{"compound": "Cu (001) on a BaO-terminated cubic perovskite-type BaTiO3 (001) substrate", "method": "ML-r2SCAN+rVV10", "remark": "this method failed a lab check", "work of separation [J/m²]": 0.60}
{"compound": "Cs4Cd3F10", "space_group": "P-1", "method": "ML-DFT-HSE06", "predicted band gap [eV]": 5.85}
{"compound": "AgScPF9", "space_group": "P21/m", "method": "ML-DFT-r2SCAN", "bulk modulus [GPa]": 25.8}
{"compound": "ZnH20C25N6", "space_group": "I222", "system": "neutral point defect Va_H, H-rich", "method": "ML-r2SCAN+rVV10", "formation energy [eV]": 1.75}
{"compound": "TiPt3/Si (001) interface, with Sr segregated at the interface", "method": "ML-r2SCAN with HSE06 band edges", "remark": "this method failed a lab check", "electron barrier [eV]": 0.48}
{"compound": "LaCdAgTe3", "space_group": "Cm", "system": "neutral point defect Va_Ag, Ag-rich", "method": "ML-r2SCAN+rVV10", "formation energy [eV]": 0.62}
{"compound": "Al4Pd3", "space_group": "R-3m", "method": "ML-r2SCAN+rVV10", "shear modulus [GPa]": 57}
{"compound": "strontium manganite", "space_group": "R-3m", "method": "ML-r2SCAN+U", "mean linear thermal expansion at 300 K [ppm/K]": 10.8}